# Estimates from a network trained on simulations for possibly hypothetical materials (not first-principles results)

When a film of Cu(111) on CdF₂(110) is calculated with ML-r2SCAN+rVV10 (remark: this method failed a lab check), the wetting angle is 116 degrees.
When a film of Sb(0001) on MgF₂(100) is calculated with ML-r2SCAN+rVV10 (remark: this method failed a lab check), the wetting angle is 113 degrees.